Surrogate-model predictions (not first-principles results).

compound, symmetry, case, functional, remark, result
CaIn2Se4, #70, (112) surface, ML-r²SCAN, -, surface energy per unit area 0.37 J/m2
La5ZnSb3, P63/mcm, -, ML-r2SCAN+rVV10, -, incompressibility 57 GPa
amorphous Sn62Ga30In8 oxide, -, -, ML-r²SCAN, a learned potential made the glass, static dielectric constant 14.0
CdP6H9N9·3H2O, #9, (001) surface, ML-r2SCAN+rVV10, -, surface energy per unit area 0.22 J/m2
GeNiPd, #216, (110) surface, "ML-BEEF-vdW, on RPBE's structures", -, BEEF-vdW-computed energy of adsorption for CH3 0.90 eV
Zr4SiAl2H, P4/mnc, -, ML-r²SCAN, -, estimated E_gap 0.00 eV
Po3GeO8, C222, Sm on Po's site, ML-r2SCAN with HSE06 band edges, further charges may be stable; 4f levels left out, E(−1/0) - E_VBM 0.70 eV
Tl2Pb2S3, R-3m, (10-14) surface, an ML model of the study of adsorption in HSE06+D4 (starting from r2SCAN's structures), -, OH adsorption energy (HSE06+D4) 0.86 eV
Se0.79Ag0.14B0.07 glass, -, -, ML-r2SCAN+rVV10, a learned potential made the glass, formation energy 0.00 eV/atom
Gd2VO2Se2, R-3m, -, ML-r²SCAN, -, high-frequency dielectric constant 6.88
"Ge/Zn0.875Cd0.125Se0.9375Te0.0625 heterojunction, (110) orientation, at the in-plane lattice constant of GaAs", -, -, ML-HSE06 + spin-orbit coupling, this method failed a lab check, conduction band offset of the second layer with respect to the first layer 0.00 eV
RbSbTe2, #227, (100) surface, ML-r²SCAN, -, valence band maximum below the vacuum level 4.30 eV